# Values estimated by a neural network for known or invented materials (not simulated directly)

ML-r²SCAN gives BaEr3Au4 (space group P4/mmm) a bulk resistivity × electron mean free path of 14 ×10⁻¹⁶ Ω m².

ML-r²SCAN gives Nb4W3Mn (space group P4/mmm) a bulk resistivity × electron mean free path of 10 ×10⁻¹⁶ Ω m².

ML-r²SCAN gives Ca5CoRh2 (space group I4/mcm) a bulk resistivity × electron mean free path of 46 ×10⁻¹⁶ Ω m².

ML-r²SCAN gives NpPd2Si2 (space group I4/mmm) a bulk resistivity × electron mean free path of 15 ×10⁻¹⁶ Ω m².

ML-r²SCAN predicts that FeCo5Al4 (space group P4/mmm) has a bulk resistivity × electron mean free path of 19 ×10⁻¹⁶ Ω m².

ML-r²SCAN gives Zr3ZnC (space group Cmmm) a bulk resistivity × electron mean free path of 21 ×10⁻¹⁶ Ω m².

ML-r²SCAN gives Ba2ZrSi2 (space group C2/m) a bulk resistivity × electron mean free path of 64 ×10⁻¹⁶ Ω m².

ML-r²SCAN predicts that ScZr2Zn6 (space group P6/mmm) has a bulk resistivity × electron mean free path of 14 ×10⁻¹⁶ Ω m².

ML-r²SCAN predicts that Y3PtGa3Ge2 (space group P-62m) has a bulk resistivity × electron mean free path of 21 ×10⁻¹⁶ Ω m².

ML-r²SCAN gives In39Fe24Ag3Au2 (space group P-6m2) a bulk resistivity × electron mean free path of 26 ×10⁻¹⁶ Ω m².

ML-r²SCAN gives Ca2MgCu4Ge3 (space group P-4m2) a bulk resistivity × electron mean free path of 14 ×10⁻¹⁶ Ω m².

ML-r2SCAN+rVV10 predicts that EuGdAgS3 (space group P21/m) has a bulk resistivity × electron mean free path of 351 ×10⁻¹⁶ Ω m².

ML-r²SCAN gives WMnRuAl (space group F-43m) a bulk resistivity × electron mean free path of 81 ×10⁻¹⁶ Ω m².

ML-r²SCAN gives Nb4VSi3 (space group I4/mcm) a bulk resistivity × electron mean free path of 25 ×10⁻¹⁶ Ω m².

ML-r²SCAN predicts that ScAlSi (space group P-62m) has a bulk resistivity × electron mean free path of 25 ×10⁻¹⁶ Ω m².

ML-r²SCAN predicts that Ba2Pd4Ge3Bi (space group P-4m2) has a bulk resistivity × electron mean free path of 17 ×10⁻¹⁶ Ω m².